Compound, Symmetry, Functional, Valence spin splitting [meV]
Ca4C7, No. 129, ML-r2SCAN + spin-orbit coupling, 0.0
NaLi2NbO4, No. 121, ML-r2SCAN + spin-orbit coupling, 0.8